1. Cl16Li31MnO7P [P4mm]: ML-r²SCAN hole effective mass 18.0 mₑ
2. O24P6Sb3Ti [R3]: ML-r2SCAN+U hole effective mass 10.9 mₑ
3. S2TlTm [R-3m]: ML-r2SCAN+rVV10 hole effective mass 0.35 mₑ
4. Ca13H17ClN2O3S [P-1]: ML-r2SCAN+rVV10 hole effective mass 7.9 mₑ
5. BrCl7NbPo [P-1]: ML-r2SCAN+U+rVV10 hole effective mass 12.8 mₑ
6. O4WZn2 [C2/c]: ML-r²SCAN hole effective mass 0.58 mₑ
7. HgLi2S3SiTe [Cm]: ML-r²SCAN hole effective mass 0.85 mₑ
8. InGeAsS [P63mc]: ML-r²SCAN hole effective mass 0.37 mₑ
9. Ca3Ga2N4 [I41/acd]: ML-r²SCAN hole effective mass 1.40 mₑ
10. K3CrH7 [Fmm2]: ML-HSE06 with spin-orbit coupling where it matters, averaged at 300 K direction-averaged hole mass from HSE06 24.9 mₑ
11. F4IrTl [C2/c]: ML-r²SCAN hole effective mass 4.2 mₑ
12. FeO8Ta2Tm [Pmma]: ML-r2SCAN+U hole effective mass 3.17 mₑ